Task: estimate the ML-r2SCAN and PBEsol+U result for molybdenum pentoxide (C2/m, #12).
Answer: ionic permittivity 8

Q: What does ML-r2SCAN+U and HSE06 give for Fe6YMn(BO3)6 (P-1, #2)?
A: The ionic permittivity is 8.

Task: estimate the ML-r2SCAN and HSE06 result for CaMgNi2O4 (I4/mmm, #139).
Answer: ionic permittivity 11

Task: estimate the ML-r2SCAN result for Mg6Sn2Ge (Immm, #71).
Answer: ionic permittivity 7

Task: estimate the ML-r2SCAN result for barium nitride hydride (Fd-3m, #227).
Answer: ionic permittivity 59

Task: estimate the ML-r2SCAN and r2SCAN+rVV10 result for Sr3SnSe4S (P63/mmc, #194).
Answer: ionic permittivity 9

Q: What does ML-r2SCAN and r2SCAN+rVV10 give for ordered BaSe0.25S0.75 (Cmmm, #65)?
A: The ionic permittivity is 8.

Q: What does ML-r2SCAN give for sodium calcium phosphate (Pnma, #62)?
A: The ionic permittivity is 4.1.

Task: estimate the ML-r2SCAN result for MgSb2 (P21/c, #14).
Answer: ionic permittivity 1.8

Q: What does ML-r2SCAN give for Mg3CdO4 (R-3c)?
A: The ionic permittivity is 9.

Q: What does ML-r2SCAN and r2SCAN+rVV10 give for MgRhBr3 (P-62c)?
A: The ionic permittivity is 1.6.

Task: estimate the ML-r2SCAN+U and PBEsol+U result for Tc2BaF9 (C2, #5).
Answer: ionic permittivity 4.3

Task: estimate the ML-r2SCAN+U+rVV10 and HSE06 result for Rb3Am2Cl9 (Pnma).
Answer: ionic permittivity 5

Q: What does ML-r2SCAN give for Ga2Si2O7 (C2/m, #12)?
A: The ionic permittivity is 8.

Q: What does ML-r2SCAN give for CsKRb2Ge2F12 (R3m, #160)?
A: The ionic permittivity is 3.9.

Q: What does ML-r2SCAN give for Ba2HfO4 (I4/mmm, #139)?
A: The ionic permittivity is 25.

Task: estimate the ML-r2SCAN and r2SCAN+rVV10 result for Zn3Sb2P4 (Pc, #7).
Answer: ionic permittivity 2.5

Task: estimate the ML-r2SCAN result for Mg5NiN4 (Pmmn).
Answer: ionic permittivity 8

Q: What does ML-r2SCAN give for CuZnMo2O8 (P1, #1)?
A: The ionic permittivity is 7.

Task: estimate the ML-r2SCAN+U and HSE06 result for BaTiF5 (C2/c).
Answer: ionic permittivity 5

Task: estimate the ML-r2SCAN result for Y3Lu4As3S6O9 (Cc, #9).
Answer: ionic permittivity 10

Task: estimate the ML-r2SCAN result for Sr2CaCd3As6O21 (C2/m, #12).
Answer: ionic permittivity 7

Q: What does ML-r2SCAN+U and PBEsol+U give for La6Y4Cr5B5O30 (P4/mnc, #128)?
A: The ionic permittivity is 12.

Task: estimate the ML-r2SCAN result for InGe3N5 (P212121, #19).
Answer: ionic permittivity 6